crystal; space group; functional; VB1–VB2 splitting in the spin channel of the VBM [eV]
In2VBr4; Pbam, #55; ML-r2SCAN+U+rVV10; 0.008
Ag3Cr(VO4)2; C2/m, #12; ML-r2SCAN+U; 0.056
Rb2UCl5O; Cm, #8; ML-r2SCAN+rVV10; 1.126
Ni4B2Te6O25; P-3, #147; ML-r2SCAN+U; 0.004
K20Ac9Ce5Y6O40; P1, #1; ML-r2SCAN+rVV10; 1.257
RbKCuBr4; P21/m, #11; ML-r2SCAN+rVV10; 0.012
Ba7CaMnTi7O24; R3m, #160; ML-r2SCAN+U; 0.003
Ba4Cu2Co2O9; P63mc; ML-r²SCAN; 0.001